Estimated by a model fitted to DFT

rhombohedral LaAlO3 [R-3c], C on La's site next to a vacancy of La
functional: ML-estimated HSE
remark: shallow levels aren't counted
(3+/2+) triple donor level below the conduction band: 5.21 eV

InGaZnO4 [P2/m], Ca on Ga's site next to P on In's site, an ordered alloy
functional: surrogate HSE
remark: shallow levels aren't counted
(2+/+) double donor level above the valence band: 0.17 eV

SnO2 [P4_2/mnm], interstitial palladium diffusion, rutile, +3 charge state
functional: ML-estimated HSE
migration barrier: 0.86 eV

h-BN [P6_3/mmc], selenium–lithium complex (Se_N–Li_i)
functional: ML-estimated HSE
complex binding energy (> 0 is attractive) for neutral defects: 2.51 eV

theta-Al2O3 [C2/m], nickel–titanium complex (Ni_Al–Ti_Al)
functional: ML-predicted HSE
complex binding energy (> 0 is attractive) for (Ni_Al-Ti_Al)^•• from Ni_Al^• + Ti_Al^•: -0.67 eV

monoclinic ZrO2, niobium–iron complex (Nb_Zr–Fe_i)
functional: estimated HSE
complex binding energy (> 0 is attractive) for (Nb_Zr-Fe_i)^•••• from Nb_Zr^• + Fe_i^•••: -0.44 eV

monoclinic HfO2 [P21/c], B on Hf's site next to interstitial Cu
functional: estimated HSE
remark: shallow levels aren't counted
(+/0) donor level above the valence band: 2.81 eV

HfZrO4 [Pc], carbon–sodium complex (C_Zr–Na_Hf), ordered mixed crystal
functional: surrogate HSE
complex binding energy (> 0 is attractive) for (C_Zr-Na_Hf)^× from C_Zr^× + Na_Hf^×: 1.75 eV

ZnO [P63mc], N migration by the interstitial mechanism, wurtzite, charge -3
functional: surrogate HSE
migration barrier: 1.69 eV

wurtzite AlN, tantalum–chromium complex (Ta_Al–Cr_i)
functional: surrogate HSE
complex binding energy (> 0 is attractive) for Fermi level in the middle of the gap: -0.19 eV

bixbyite In2O3 [Ia-3], Hf on In's site next to S on O's site
functional: estimated HSE
complex binding energy (> 0 is attractive) for Fermi level in the middle of the gap: -0.75 eV

ZrSiO4 [I4_1/amd], interstitial tin diffusion, zircon-type, neutral
functional: ML-r²SCAN
migration barrier: 0.48 eV